1. LiAlP2O7 in Fmmm, #69: ML-HSE06 hybrid DFT high-frequency dielectric constant ε_∞ 2.55
2. CaTi2Rh2O in P4/mmm, #123, (001) facet: ML-r2SCAN meta-GGA E_vac − E_F 2.09 eV
3. Cu2RuGa in P4/mmm, (101) surface: ML-r2SCAN meta-GGA surface energy σ 1.87 J m-2
4. Pd3Pt5Be in P-62m, #189, (10-11) facet: ML-r2SCAN meta-GGA surface energy σ 1.79 J m-2
5. CsRbY2Se4 in P-6m2, #187: ML-r2SCAN+rVV10 formation energy -2.03 eV per atom
6. ScTi8 in P6/mmm, #191: ML-r2SCAN meta-GGA predicted energy band gap 0.00 eV
7. CaV3BiO10 in Pmn21, #31: ML-HSE06 hybrid DFT high-frequency dielectric constant ε_∞ 4.07
8. Ca3Ga2Sb4 in C2/c, #15: ML-r2SCAN meta-GGA static dielectric constant κ 23.6